Estimated by a model fitted to DFT

* monoclinic HfO2, V_O-Cu_i complex: ML-predicted HSE06 (remark: shallow levels aren't counted) (-2/-3) level measured from the valence band maximum 5.59 eV
* GaN (P63mc), P interstitial in the +5 charge state, wurtzite: ML-estimated r2SCAN hopping barrier for long-range diffusion 2.35 eV
* α-quartz SiO2, Be occupying one Si site and interstitial F side by side: ML-estimated HSE06 binding energy of the pair in charge state +1 1.8 eV
* 4H-silicon carbide (P63mc), vanadium hopping between interstitial positions, -1 charge state: surrogate DFT-HSE06 migration barrier 2.85 eV